Approximate values from a learned model for possibly hypothetical materials (not simulated directly):

## orthorhombic Sc₂₄InGa₉IrN₃₅ (space group Amm2, no. 38)
ML-r2SCAN results
predicted Eg: 0.45 eV

## monoclinic Li₁₀Re₂Sn₃N₆O₉ (space group C2/c, no. 15)
ML-r2SCAN results
predicted Eg: 2.31 eV